Machine-learning estimates (not calculations)

When a-Te-Al-P (15 at.% Al and 8 at.% P, balance Te) is calculated with ML-r2SCAN (remark: a learned potential made the glass), the ε(0) is 25.9.
We ran ML-r2SCAN on Ba$_{3}$Ir$_{4}$Ga$_{2}$ (P31m, trigonal) and found that its E$_{form}$ is -0.39 eV/atom.
When Li$_{6}$Ce$_{2}$UN$_{6}$ (P$\bar{3}$1m, trigonal) is calculated with ML-r2SCAN, the E$_{form}$ is -1.15 eV/atom.
When In$_{0.5}$Al$_{0.0625}$Ga$_{0.4375}$As/Cd$_{0.625}$Mg$_{0.375}$S$_{0.0625}$Se$_{0.9375}$, coherently strained to (001)-oriented InAs is calculated with ML-HSE06 with spin–orbit coupling (remark: this method failed a lab check), the conduction band offset (Cd$_{0.625}$Mg$_{0.375}$S$_{0.0625}$Se$_{0.9375}$ relative to In$_{0.5}$Al$_{0.0625}$Ga$_{0.4375}$As) is 0.47 eV.
When C$_{4}$H$_{8}$CoNaO$_{4}$ (C2/c, monoclinic) is calculated with ML-HSE06, the optical permittivity ε$_{opt}$ is 2.40.
We ran ML-r2SCAN on Cu10Zn2As4S13 (I-42m) and found that its hole mass is 0.81 m₀.
When CsBaEu2Ta3WO13 (F-43m) is calculated with ML-r2SCAN, the predicted E$_{gap}$ is 0.00 eV.
We ran ML-r2SCAN on the VSn$_{2}$–N-terminated diamond(110) interface and found that its interfacial energy σ is 4.90 J/m2.
When FeTaSe4 (Pmn21) is calculated with ML-r2SCAN, the unscreened plasma frequency is 1.34 eV.
We ran ML-r2SCAN on Cu$_{9}$Sc$_{8}$ (P$\bar{6}$m2, hexagonal) and found that its predicted E$_{gap}$ is 0.00 eV.
When the (111) surface of Mg$_{4}$HfN$_{4}$ (C2/c, monoclinic) is calculated with ML-r2SCAN+rVV10, the γ$_{surf}$ is 1.56 J/m2.
When Cc Cu2GeSe3(010) on P21/c Ba3As14(010), fit 2 is calculated with ML-r2SCAN+rVV10 with HSE06 band edges, the valence band offset (Cu$_{2}$GeSe$_{3}$ relative to Ba$_{3}$As$_{14}$) is 0.58 eV.
We ran ML-r2SCAN+rVV10 on Ni(111) bonded to C49-structured TiSi$_{2}$(111) (remark: this method failed a lab check) and found that its ideal work of separation is 3.94 J/m2.
When CeRuSi$_{3}$ (I4mm, tetragonal) is calculated with ML-r2SCAN, the unscreened plasma frequency is 2.59 eV.
When WCrMnAl (P4/nmm, tetragonal) is calculated with ML-r2SCAN, the bulk modulus K is 154 GPa.
When the (100) surface of ZrTi2O6 (C2/c) is calculated with ML-r2SCAN, the ionization energy is 7.99 eV.
We ran ML-r2SCAN+rVV10 on amorphous Si26Mg12Te62 (remark: a learned potential made the glass) and found that its ΔE$_{form}$ is -0.15 eV/atom.
When TiZrB (F$\bar{4}$3m, cubic) is calculated with ML-r2SCAN, the intrinsic resistivity at 300 K is 49 μΩ cm.
When monolayer antimonene on Pt(111) is calculated with ML-r2SCAN+rVV10, the unrelaxed work of separation W$_{sep}$ is 2.00 J/m2.
We ran ML-r2SCAN with HSE06's shift on a-Zr–Sr–O (25.4 at.% Zr, 11.9 at.% Sr and 62.7 at.% O) (remark: a learned potential made the glass; this method failed a lab check) and found that its predicted Tauc gap is 5.25 eV.
We ran ML-HSE06 on ReF$_{6}$ (P6$_{3}$/mmc, hexagonal) and found that its predicted E$_{gap}$ is 1.79 eV.
When BaPdSc2O6 (P63/mcm) is calculated with ML-HSE06, the optical permittivity ε$_{opt}$ is 4.19.
When the Pd(100)/1L SnS$_{2}$ junction is calculated with ML-r2SCAN+rVV10 with HSE06 band edges (remark: this method failed a lab check), the Schottky barrier to the conduction band is 0.39 eV.
When Hf$_{3}$Sc$_{3}$Al$_{11}$Ag$_{10}$O$_{32}$ (Ima2, orthorhombic) is calculated with ML-r2SCAN+rVV10, the E$_{form}$ is -2.64 eV/atom.
We ran ML-r2SCAN with HSE06 band edges on the Se self-interstitial in Pb$_{4}$SeS$_{3}$ (R$\bar{3}$m, rhombohedral) (in the growth that favours it most) (remark: further charges may be stable) and found that its formation energy (E$_{F}$ = E$_{g}$/2) is 1.70 eV.
We ran ML-r2SCAN on Cs2LaScBi2 (#96) and found that its shear modulus G is 8.3 GPa.
When Y$_{8}$N$_{3}$OS$_{4}$ (Pnna, orthorhombic) is calculated with ML-r2SCAN, the unscreened plasma frequency is 2.93 eV.
When the (211) surface of Mg$_{2}$SnSe$_{4}$ (I$\bar{4}$, tetragonal) is calculated with ML-r2SCAN, the γ$_{surf}$ is 0.55 J/m2.
When Ga vacancy hopping in Ga$_{5}$C$_{3}$N (P6$_{3}$mc, hexagonal) (ion charge: 3, path: the easiest) is calculated with ML-HSE06 on a learned potential's paths, the barrier height for migration is 1.38 eV.
When Ce(001) on Si-ended Mo3Si(110) (A15 structure) is calculated with ML-r2SCAN+rVV10 (remark: this method failed a lab check), the ideal work of separation is 3.18 J/m2.
When a-SiO$_{2}$/a-HfO$_{2}$ (oxide layer: 75% Sc + 25% Lu) is calculated with ML-r2SCAN (remark: a learned potential made the glass; this method failed a lab check; the HfO2 is largely crystalline), the change in threshold voltage is -0.145 V.
When interstitial H in CuSCO (R3m) (in the growth that favours it most) is calculated with ML-r2SCAN with HSE06 band edges (remark: further charges may be stable), the formation energy (E$_{F}$ = E$_{g}$/2) is 0.98 eV.